| Formula | Theory | Remark | Formation energy [eV/atom] |
|---|---|---|---|
| Al2O3–HfO2–ZnO glass (48.1 mol% Al2O3, 28.1 mol% HfO2, 23.7 mol% ZnO) | ML-r²SCAN+rVV10 | a learned potential made the glass | -3.1 |
| amorphous Hf93Cu7 oxide | ML-r²SCAN+rVV10 | a learned potential made the glass | -3.6 |